Neural-network predictions for known or invented materials (not first-principles results):

At the ML-HSE06 + spin-orbit coupling level, In0.8125Al0.125Ga0.0625As/Zn0.375Mg0.625Se on InAs0.4375P0.5625(001) (remark: this method failed a lab check) shows a VBO (first layer relative to the second layer) of 1.29 eV.
At the ML-r2SCAN with hybrid band edges level, 1L MoTe<sub>2</sub> with an a-Ti<sub>0.9</sub>P<sub>0.1</sub>O<sub>1.95</sub> overlayer (remark: a learned potential made the glass; this method failed a lab check) shows a CBO (insulator relative to the semiconductor) of -0.06 eV.